Rough figures, taken from calculations and perturbed at random.

Entry for In0.5625Al0.4375As0.625P0.375/In0.875Ga0.125As0.6875P0.3125 on InP(001): approximate HSE06+SOC hole barrier from the first layer into the second = about -0.3 eV.
The approximate HSE06+SOC result for the hole barrier from the first layer into the second of Hg0.3125Cd0.6875S/Hg0.6875Cd0.3125S on InP(001) is about -0.16 eV.
The approximate HSE06+SOC hole barrier from the first layer into the second for the junction between AlAs₀.₅P₀.₅ and In₀.₃₁₂₅Ga₀.₆₈₇₅P, pseudomorphic on AlAs₀.₅P₀.₅(110) is about -0.48 eV.
Based on approximate dielectric-dependent hybrid+SOC, the hole barrier from the first layer into the second for the junction between PbTiO₃ and CaHfO₃, pseudomorphic on CaHfO₃(001) is estimated at 1.66 eV.
The approximate HSE06+SOC functional places the hole barrier from the first layer into the second for the junction between In₀.₀₆₂₅Al₀.₉₃₇₅P and GaP, pseudomorphic on GaP(110) at -0.62 eV.
The approximate HSE06+SOC result for the hole barrier from the first layer into the second of the junction between Al₀.₂₅Ga₀.₇₅As and GaAs₀.₇₅P₀.₂₅, pseudomorphic on GaAs(001) is 0.0 eV.
Method: approximate HSE06+SOC; property: hole barrier from the first layer into the second; structure: the junction between AlP and Al₀.₃₇₅Ga₀.₆₂₅P, pseudomorphic on AlP(001); value: -0.61 eV.
Here the hole barrier from the first layer into the second for the junction between In₀.₀₆₂₅Al₀.₄₃₇₅Ga₀.₅N and Al₀.₅₆₂₅Ga₀.₄₃₇₅N, pseudomorphic on GaN(0001) (remark: this method failed a lab check: barrier for holes) is given by approximate HSE06+SOC as 0.03 eV.
For the hole barrier from the first layer into the second of the junction between CdS₀.₃₇₅Se₀.₆₂₅ and In₀.₃₁₂₅Ga₀.₆₈₇₅P₀.₁₂₅Sb₀.₈₇₅, pseudomorphic on InAs(110), approximate HSE06+SOC yields -1.5 eV.
The approximate HSE06+SOC functional places the hole barrier from the first layer into the second for In0.125Al0.875N/Al0.5625Ga0.4375N on GaN(0001) (remark: this method failed a lab check: barrier for holes) at -0.07 eV.
What does approximate HSE06+SOC give for the hole barrier from the first layer into the second of the junction between AlAs₀.₅P₀.₅ and In₀.₃₁₂₅Ga₀.₆₈₇₅P, pseudomorphic on AlAs₀.₅P₀.₅(110)? about -0.46 eV.
Result for Hg0.6875Cd0.3125S0.8125Se0.1875/ZnS0.375Te0.625 on CdS(001), approximate HSE06+SOC level, hole barrier from the first layer into the second: about -0.35 eV.
The value we adopt for the approximate HSE06+SOC hole barrier from the first layer into the second of the junction between Si₀.₇₈₁₂₅Ge₀.₂₁₈₇₅ and Si₀.₉₆₈₇₅Sn₀.₀₃₁₂₅, pseudomorphic on Si₀.₇₅Ge₀.₂₅(001) is 0.06 eV.
Note that the approximate HSE06+SOC hole barrier from the first layer into the second for the junction between Al₀.₁₂₅Ga₀.₈₇₅Sb and GaSb, pseudomorphic on InAs₀.₈₇₅P₀.₁₂₅(001) is -0.05 eV.
The hole barrier from the first layer into the second for AlAs0.125Sb0.875/In0.0625Al0.875Ga0.0625Sb on Al0.75Ga0.25Sb(001), according to approximate HSE06+SOC, is about -0.03 eV.
For the junction between Al₀.₆₈₇₅Ga₀.₃₁₂₅As₀.₃₇₅P₀.₆₂₅ and Al₀.₂₅Ga₀.₇₅As₀.₅₆₂₅P₀.₄₃₇₅, pseudomorphic on AlP(001), the hole barrier from the first layer into the second at the approximate HSE06+SOC level of theory is about -0.5 eV.
